Machine-learning estimates, not calculations

compound	functional	remark	work of separation [J/m²]
tetragonal CuAl2(101) on a half-Heusler YPtSb(110) substrate	ML-estimated r2SCAN+rVV10	this method failed a lab check: work of separation	2
CsCl-type YAg(110) on an orthorhombic MoO3(100) substrate	ML-estimated r2SCAN+rVV10	this method failed a lab check: work of separation	3.4